Calculated results with some random noise added

quartz (SiO<sub>2</sub>) in P3<sub>2</sub>21, N<sub>O</sub>–Cu<sub>i</sub>
functional: approximate HSE
binding energy of the complex (> 0 is attractive) for (N<sub>O</sub>–Cu<sub>i</sub>)<sup>×</sup> from N<sub>O</sub>′ + Cu<sub>i</sub><sup>•</sup>: 2.12 eV

zinc-blende InP, Be<sub>In</sub>–C<sub>P</sub>
functional: approximate HSE
remark: Be_In–C_P(+3) has rearranged away from the named sites
E(−/3+) - E<sub>VBM</sub>: 0.53 eV

monoclinic HfO<sub>2</sub>, Ba<sub>Hf</sub>–Nb<sub>Hf</sub>
functional: approximate HSE
remark: the host may rearrange around Ba_Hf–Nb_Hf(+2); a lower state of Ba_Hf–Nb_Hf(+2) may be missing; the host may rearrange around Ba_Hf–Nb_Hf(+1)
E<sub>CBM</sub> - E(+/2+): 5.15 eV

beta-Si<sub>3</sub>N<sub>4</sub>, Si<sub>N</sub>–O<sub>i</sub>
functional: approximate HSE
remark: Si_N–O_i can rearrange into a lower defect; the host may rearrange around O_i(-2)
binding energy of the complex (> 0 is attractive) for (Si<sub>N</sub>–O<sub>i</sub>)′′′ from Si<sub>N</sub>′ + O<sub>i</sub>′′: -0.19 eV

bixbyite In<sub>2</sub>O<sub>3</sub> in Ia-3, Ga<sub>In</sub>–O<sub>i</sub>
functional: approximate HSE
E(+/2+) - E<sub>VBM</sub>: 0.91 eV

wurtzite GaN, Cd<sub>Ga</sub>–Li<sub>i</sub>
functional: approximate HSE
binding energy of the complex (> 0 is attractive) for (Cd<sub>Ga</sub>–Li<sub>i</sub>)<sup>•</sup> from Cd<sub>Ga</sub><sup>×</sup> + Li<sub>i</sub><sup>•</sup>: 0.08 eV

4H-SiC, P hopping between interstitial positions, q = +3
functional: approximate r²SCAN
2D migration barrier in the (0 0 1) plane: 1.82 eV

diamond-cubic Ge in Fd-3m, In on Ge's site next to In on Ge's site
functional: approximate HSE
binding energy of the complex (> 0 is attractive) for Fermi energy at the conduction band edge: -0.83 eV

α-Al<sub>2</sub>O<sub>3</sub> in R-3c, La<sub>Al</sub>–Va<sub>Al</sub>
functional: approximate HSE
remark: La_Al–v_Al(0) can rearrange into a lower defect; the host may rearrange around La_Al–v_Al(0); La_Al–v_Al can rearrange into a lower defect; v_Al can rearrange into a lower defect
binding energy of the complex (> 0 is attractive) for (La<sub>Al</sub>–Va<sub>Al</sub>)<sup>×</sup> from La<sub>Al</sub><sup>×</sup> + Va<sub>Al</sub><sup>×</sup>: 2.54 eV

β-Ga<sub>2</sub>O<sub>3</sub>, Be<sub>Ga</sub>–F<sub>O</sub>
functional: approximate HSE
binding energy of the complex (> 0 is attractive) for (Be<sub>Ga</sub>–F<sub>O</sub>)<sup>•</sup> from Be<sub>Ga</sub><sup>×</sup> + F<sub>O</sub><sup>•</sup>: -0.25 eV

wurtzite AlN in P6<sub>3</sub>mc, Ti<sub>Al</sub>–H<sub>i</sub>
functional: approximate HSE
binding energy of the complex (> 0 is attractive) for neutral defects: 3 eV

monoclinic ZrO2 in P21/c, Ti on Zr's site next to interstitial O
functional: approximate HSE
E(2−/0) - E<sub>VBM</sub>: 2.42 eV

cubic diamond (C), As<sub>C</sub>–As<sub>C</sub>
functional: approximate HSE
binding energy of the complex (> 0 is attractive) for (As<sub>C</sub>–As<sub>C</sub>)<sup>••</sup> from As<sub>C</sub><sup>•</sup> + As<sub>C</sub><sup>•</sup>: -3.55 eV

hafnon (HfSiO<sub>4</sub>), Al<sub>Si</sub>–H<sub>i</sub>
functional: approximate HSE
binding energy of the complex (> 0 is attractive) for (Al<sub>Si</sub>–H<sub>i</sub>)′′ from Al<sub>Si</sub>′ + H<sub>i</sub>′: 0.16 eV

BN in F-43m, C on B's site next to Si on B's site
functional: approximate HSE
binding energy of the complex (> 0 is attractive) for Fermi energy at mid-gap: -0.79 eV

zinc-blende GaAs, C<sub>As</sub>–Ga<sub>As</sub>
functional: approximate HSE
E(2−/−) - E<sub>VBM</sub>: 0.33 eV